# Output of a DFT surrogate for possibly hypothetical materials (not simulated directly)

[ML-r²SCAN+rVV10] I41md TaAs(001) on Immm RbO(011): dipole potential step across the interface = 2.93 eV
[ML-r²SCAN+rVV10] platinum (110) grown on hafnium trisulfide (001): dipole potential step across the interface = 0.54 eV
[ML-r²SCAN+rVV10] nickel antimonide (10-11) grown on bismuth oxyselenide (101), coincidence cell 4: dipole potential step across the interface = 0.98 eV
[ML-r²SCAN+rVV10] KSnAs (10-10) grown on Zn2PN3 (100): dipole potential step across the interface = -0.91 eV
[ML-r²SCAN+rVV10] P63/mmc Os(10-10) on I-42m Ag2ZnSnS4(001): dipole potential step across the interface = 0.69 eV
[ML-r²SCAN+rVV10] Pmn21 Cu2MgSiS4(010) on I4/mmm SrO2(001): dipole potential step across the interface = 0.57 eV
[ML-r²SCAN+rVV10] calcium oxide (100) grown on neodymium oxytelluride (103), coincidence cell 4: dipole potential step across the interface = -1.43 eV
[ML-r²SCAN+rVV10] FeNi (100) grown on cubic lanthanum aluminate (110): dipole potential step across the interface = 0.82 eV
[ML-r²SCAN+rVV10] TiRe (110) grown on copper indium telluride (110): dipole potential step across the interface = 0.51 eV
[ML-r²SCAN+rVV10] CaAg (010) grown on copper(I) bromide (100): dipole potential step across the interface = -1.86 eV
[ML-r²SCAN+rVV10] Ta2AlC (0001) grown on indium phosphide (111)B: dipole potential step across the interface = -0.29 eV
[ML-r²SCAN+rVV10] HfGeTe4 (010) grown on barium stannate (110): dipole potential step across the interface = -0.18 eV